an ML model of a dielectric-dependent hybrid + SOC predicts that the β-Al1.25In0.25Ga0.5O3/β-Al1.5Ga0.5O3 heterojunction grown on β-Al0.75Ga1.25O3(001) (remark: this method failed a lab check) has a conduction band offset ΔE_c (positive if lower in β-Al1.25In0.25Ga0.5O3) of 0.69 eV. ML-HSE06 gives the triclinic F6MoPd (011) surface (P-1, no. 2) (from the bulk band edges) an ionisation energy of 8.04 eV. ML-r2SCAN+rVV10 predicts that a neutral In vacancy in BaMgIn11 (C2/m) (In-rich) has a ΔE_f of 0.09 eV. ML-evGW0 gives tetragonal BrNdO (P4/nmm, no. 129) (remark: 4f levels left out) a predicted energy band gap of 6.81 eV. ML-r2SCAN gives cubic Ni9O36Sc2Ti12Y (Im-3, no. 204) a shear modulus μ of 102 GPa. ML-r2SCAN predicts that the orthorhombic Pd2Re3Ru3 (122) surface (Pmmm, no. 47) has a work function φ of 4.94 eV. ML-r2SCAN with hybrid band edges gives amorphous Si0.6Ni0.4O1.16N0.29 deposited on gallium nitride (remark: a learned potential made the glass; this method failed a lab check) an electron injection barrier of 2.66 eV. ML-r2SCAN predicts that the monoclinic Ca2N8Si5 (010) surface (Cc, no. 9) has a surface energy per unit area of 2.14 J/m^2. ML-r2SCAN with HSE06's shift predicts that melt-quenched amorphous 54.3Al2O3–18.1Ta2O5–27.6TiO2 (mol%) (remark: a learned potential made the glass; this method failed a lab check) has a predicted Tauc-plot optical bandgap of 4.42 eV. ML-r2SCAN+rVV10 with HSE06 band edges predicts that silicon carbide (111)B (F-43m) grown on bismuth orthosilicate (100) has a valence band offset ΔE_v (positive if lower in Bi4Si3O12) of 1.47 eV. ML-r2SCAN on a learned potential's paths gives vacancy-mediated boron self-diffusion in tetragonal B7Ba6Ni3 (P4212, no. 90) (path: the easiest) a migration barrier of 1.70 eV. ML-r2SCAN+U gives monoclinic MnO6SeW (Pc, no. 7) a shear modulus μ of 36.7 GPa. ML-r2SCAN+rVV10 gives the tetragonal AlAs3Ga2 (100) surface (I-4m2, no. 119) (from the bulk band edges) an ionisation energy of 5.32 eV. ML-r2SCAN with HSE06 band edges gives substitutional silicon on the gallium site in monoclinic BaGa2Ge2O8 (P21/c, no. 14) (remark: further charges may be stable) a (+1/0) CTL above the VBM of 4.92 eV. ML-r2SCAN predicts that the neutral oxygen vacancy in orthorhombic Cd2O4Sn (Fddd, no. 70) (oxygen-rich environment) has a ΔE_f of 2.84 eV. ML-r2SCAN+rVV10 predicts that barium indate (100) covered by cobalt aluminide (110) (remark: this method failed a lab check) has a work of separation of 2.36 J/m^2. an ML model of the study of a defect (r2SCAN, against HSE06's band edges) predicts that interstitial fluorine in wurtzite BSb (remark: further charges may be stable) has a mid-gap defect formation energy in the most favourable chemical-potential limit of 2.71 eV. ML-r2SCAN predicts that the (100) surface of CeMnPd4O8 (Pbca) has a work function φ of 5.16 eV. ML-r2SCAN predicts that Hf solute in hcp Co at 400 K has a Gibbs free energy of grain boundary segregation of -0.69 eV. ML-r2SCAN gives orthorhombic Al3Mg4Sn (Cmcm, no. 63) an intraband plasma frequency of 5.76 eV. ML-r2SCAN+rVV10 with HSE06 band edges predicts that YNiSb(110) covered by hafnium monosilicide (001) (remark: this method failed a lab check) has an n-SBH of 0.14 eV. ML-r2SCAN gives the neutral barium vacancy in orthorhombic BaO16Ta6 (Amm2, no. 38) (barium-rich environment) a ΔE_f of 9.32 eV. ML-r2SCAN predicts that the orthorhombic CuPd14Pt (102) surface (Amm2, no. 38) has a surface energy per unit area of 1.65 J/m^2. ML-r2SCAN predicts that trigonal Al3Ge10Ho4Ni2Np6 (P321, no. 150) has a shear modulus μ of 58 GPa. ML-r2SCAN and r2SCAN+rVV10 predicts that monoclinic O4S3Se5TeZn5 (Pm, no. 6) has an ε_s of 10.9. ML-r2SCAN gives Pd solute in Ta at 800 K a Gibbs free energy of grain boundary segregation of -0.51 eV. ML-r2SCAN+rVV10 gives trigonal AlGaSTe (P3m1, no. 156) a shear modulus μ of 17.5 GPa. ML-r2SCAN predicts that amorphous hafnium oxide covered by Bi3Sn, with 2 interfacial O atoms per nm² (remark: a learned potential made the glass; this method failed a lab check) has a Φ_m,eff of 4.71 eV. ML-r2SCAN gives CuNi6Rh (P4/mmm) a bulk elastic modulus of 212 GPa. ML-r2SCAN+rVV10 with HSE06 band edges predicts that P63/mmc Ti2AlN(10-10) on Cmcm Gd3NbO7(111), fit 2 (remark: this method failed a lab check; 4f levels left out) has an n-SBH of 0.39 eV. ML-r2SCAN with HSE06 band edges predicts that the Lu5Si3–silicon(110) interface, with interfacial N (remark: this method failed a lab check) has an n-SBH of 0.32 eV. ML-r2SCAN with HSE06 band edges gives TiSi2 on diamond(001) (remark: this method failed a lab check) an n-SBH of 3.80 eV.